ZrPdF8 in Pmn21 by ML-r2SCAN+rVV10 => m_e* 2.4 mₑ
LaRh3O6 in C2/m by ML-r²SCAN => m_e* 1.7 mₑ
Mg3PtO2(AlO3)2 in C2/m by ML-r²SCAN => m_e* 2.4 mₑ
lanthanum sulfide chloride in P4/nmm by ML-r2SCAN+rVV10 => m_e* 0.5 mₑ
Fr2KAmCl6 in Fm-3m by ML-r2SCAN+rVV10 => m_e* 10 mₑ
HfTl2Br4Cl2 in C2/m by ML-r2SCAN+rVV10 => m_e* 1.3 mₑ
lutetium niobate in I41/a by ML-r²SCAN => m_e* 3 mₑ
CsKRh2O4 in Amm2 by ML-r²SCAN => m_e* 5 mₑ
MnNa2I2Br2 in Cmmm by ML-r2SCAN+U+rVV10 => m_e* 2.4 mₑ
Mn2Mg2Ba3F14 in I4/mcm by ML-r2SCAN+U => m_e* 0.6 mₑ
Sr2HBr2Cl in P-4m2 by ML-r2SCAN+rVV10 => m_e* 0.6 mₑ
Hg3Cu6Sb4S12 in R3 by ML-r²SCAN => m_e* 0.17 mₑ
YLi2NaCl6 in R3 by ML-r2SCAN+rVV10 => m_e* 7 mₑ
MnFeW2O8 in P-1 by ML-r2SCAN+U => m_e* 5 mₑ
PdCaRa3O6 in R-3c by ML-r²SCAN => m_e* 5 mₑ
Sr2As2S5 in P1 by ML-r2SCAN+rVV10 => m_e* 0.6 mₑ
TiCr6CuO16 in P21/c by ML-r2SCAN+U => m_e* 8 mₑ
Cs2LiPa2Se6 in C2/m by ML-r2SCAN+rVV10 => m_e* 9 mₑ
CrLiNaBr4 in Fd-3m by ML-r2SCAN+U => m_e* 2.8 mₑ
C16H17NSi in P21/m by ML-r2SCAN+rVV10 => m_e* 5 mₑ
Al2BiBO6 in P1 by ML-r²SCAN => m_e* 0.8 mₑ
MnZnGeO5 in P-1 by ML-r2SCAN+U => m_e* 2.7 mₑ
Co3V8O24 in P-1 by ML-r2SCAN+U => m_e* 10 mₑ
ReH8I2Br4N2 in P4/mnc by ML-r2SCAN+rVV10 => m_e* 3 mₑ